Estimates, from a fitted model

For each compound: ML-estimated room-temperature thermal conductivity [W/(cm K)]; ML-estimated volume per atom [Å³]; ML-estimated Debye temperature [kelvins]
MnBiS 0.027 23.1 167
KZnBi 0.021 32.1 171
ScTbSe3 0.012 23.8 254
CeGeSb 0.020 26.0 250
AsNiTe 0.23 18.66 286
CrSe2 0.077 19.73 252
SeS2 0.022 25.9 164
EuCo1.25Ni0.75P2 0.14 15.75 313
Li3Dy4TiTaO12 0.016 11.82 429
Pr2Ti2O7 [Fd-3m] 0.019 12.42 519
Sc0.35Yb1.65Si2O7 0.039 12.32 511
Na6Cd3Sn3As8 0.011 25.2 217
ordered Zn2Sn0.75Ge0.25 0.27 20.0 260
Y3Pd6Sn2 0.12 19.06 224
Ba10In3AgSb10 0.0073 37.2 180
CsYbBr3 0.0066 37.3 142